Approximate values from a learned model for materials that may not exist (not calculations)

tetragonal TaPtAlN (P4/nmm) / ML-r2SCAN / crystal binding energy relative to isolated atoms 6.46 eV/atom